ML estimates for known or invented materials (not simulated directly):

Task: estimate the ML-r2SCAN result for orthorhombic Cu$_6$ZnGe in Pmm2.
Answer: compression modulus 147 GPa

Task: estimate the ML-r2SCAN result for hexagonal Mg$_3$Hf$_5$B$_8$ in P$\bar{6}$m2.
Answer: compression modulus 138 GPa